Approximate values from a learned model for possibly hypothetical materials

| Crystal | Functional | Remark | Young's modulus [GPa] |
|---|---|---|---|
| CoVBP metallic glass (atomic ratio Co:V:B:P = 57:14:11:18) | ML-r2SCAN | a learned potential made the glass; the modulus is about 15% above a fully relaxed glass's | 183 |
| amorphous W38Ta43Te19 | ML-r2SCAN | a learned potential made the glass; the modulus is about 15% above a fully relaxed glass's | 117 |
| amorphous Co55P28Zr17 | ML-r2SCAN | a learned potential made the glass; the modulus is about 15% above a fully relaxed glass's | 170 |
| a-Hf–Lu–Y–Ta–O (20.9 at.% Hf, 7.7 at.% Lu, 3.8 at.% Y, 2.4 at.% Ta and 65.2 at.% O) | ML-r²SCAN+rVV10 | a learned potential made the glass | 135 |
| a-Si–Al–P–B–O (16 at.% Si, 8.7 at.% Al, 5.2 at.% P, 4.9 at.% B and 65.3 at.% O) | ML-r²SCAN+rVV10 | a learned potential made the glass | 62 |
| a-Ge–Ta–O (21.2 at.% Ge, 10.4 at.% Ta and 68.4 at.% O) | ML-r²SCAN+rVV10 | a learned potential made the glass | 63 |
| a-Si–B–Li–Al–O (20.1 at.% Si, 10.8 at.% B, 3.4 at.% Li, 3 at.% Al and 62.7 at.% O) | ML-r²SCAN+rVV10 | a learned potential made the glass | 54 |
| a-Ge–Zr–Bi–Zn–O (22 at.% Ge, 6.6 at.% Zr, 3.1 at.% Bi, 3.1 at.% Zn and 65.1 at.% O) | ML-r²SCAN+rVV10 | a learned potential made the glass | 68 |
| a-AgTeSe (atomic ratio Ag:Te:Se = 5:24:71) | ML-r²SCAN+rVV10 | a learned potential made the glass | 16.8 |
| a-Ca–Ti–Si–O (32.7 at.% Ca, 9.7 at.% Ti, 1.8 at.% Si and 55.8 at.% O) | ML-r²SCAN+rVV10 | a learned potential made the glass | 77 |
| a-Nb–Al–Zr–Si–O (13.1 at.% Nb, 9.5 at.% Al, 5.9 at.% Zr, 4.3 at.% Si and 67.3 at.% O) | ML-r²SCAN+rVV10 | a learned potential made the glass | 96 |
| amorphous Si85B15 oxynitride with 39% N | ML-r²SCAN+rVV10 | a learned potential made the glass | 121 |
| a-GaS (atomic ratio Ga:S = 19:81) | ML-r²SCAN+rVV10 | a learned potential made the glass | 17.0 |
| HfFeP metallic glass (atomic ratio Hf:Fe:P = 47:44:9) | ML-r2SCAN | a learned potential made the glass; the modulus is about 15% above a fully relaxed glass's | 111 |
| a-LaSiAs (atomic ratio La:Si:As = 43:40:17) | ML-r²SCAN+rVV10 | a learned potential made the glass | 62 |
| NiTa metallic glass (atomic ratio Ni:Ta = 53:47) | ML-r2SCAN | a learned potential made the glass; the modulus is about 15% above a fully relaxed glass's | 149 |
| a-Hf–Si–La–O (26.4 at.% Hf, 4.1 at.% Si, 3.4 at.% La and 66.1 at.% O) | ML-r²SCAN+rVV10 | a learned potential made the glass | 129 |
| a-SbTeSe (atomic ratio Sb:Te:Se = 27:28:45) | ML-r²SCAN+rVV10 | a learned potential made the glass | 19.9 |
| amorphous As37S26Se37 | ML-r²SCAN+rVV10 | a learned potential made the glass | 14.2 |
| a-Ti–La–Si–Al–O (18.8 at.% Ti, 10.3 at.% La, 4.2 at.% Si, 2.1 at.% Al and 64.6 at.% O) | ML-r²SCAN+rVV10 | a learned potential made the glass | 99 |
| a-TiWSiB (atomic ratio Ti:W:Si:B = 10:4:59:27) | ML-r2SCAN | a learned potential made the glass; the modulus is about 15% above a fully relaxed glass's | 126 |
| a-ScTe (atomic ratio Sc:Te = 58:42) | ML-r²SCAN+rVV10 | a learned potential made the glass | 54 |
| a-Y–Al–O (28 at.% Y, 12 at.% Al and 60 at.% O) | ML-r²SCAN+rVV10 | a learned potential made the glass | 116 |
| a-In–Sn–Si–O (17 at.% In, 15.9 at.% Sn, 3.3 at.% Si and 63.8 at.% O) | ML-r²SCAN+rVV10 | a learned potential made the glass | 112 |
| a-SiC<sub>0.282</sub> (mass density 2.116 g cm⁻³) | ML-r²SCAN+rVV10 | a learned potential made the glass | 107 |
| MoAlW metallic glass (atomic ratio Mo:Al:W = 64:22:14) | ML-r2SCAN | a learned potential made the glass; the modulus is about 15% above a fully relaxed glass's | 180 |
| a-CaSi (atomic ratio Ca:Si = 29:71) | ML-r2SCAN | a learned potential made the glass; the modulus is about 15% above a fully relaxed glass's | 62 |
| a-Hf–Al–Ti–O (18 at.% Hf, 11.6 at.% Al, 5.6 at.% Ti and 64.7 at.% O) | ML-r²SCAN+rVV10 | a learned potential made the glass | 149 |
| amorphous C53H17Ta21O9 at 2.348 g/cm³ | ML-r²SCAN+rVV10 | a learned potential made the glass | 204 |
| amorphous H47C23B12N18 at 2.820 g/cm³ | ML-r²SCAN+rVV10 | a learned potential made the glass | 457 |
| amorphous Co95Sc5 | ML-r2SCAN | a learned potential made the glass; the modulus is about 15% above a fully relaxed glass's | 150 |
| a-Al–Hf–Ta–O (20.3 at.% Al, 8.9 at.% Hf, 6.4 at.% Ta and 64.3 at.% O) | ML-r²SCAN+rVV10 | a learned potential made the glass | 143 |